Surrogate-model predictions

Crystal; Method; Remark; Work of separation [J/m²]
I41/a CaWO4(001) on F-43m BN(110); ML-predicted r2SCAN+rVV10; -; 1.09
ZrN (100) deposited on CaCl2 (010); ML-predicted r2SCAN+rVV10; this method failed a lab check: work of separation; 0.49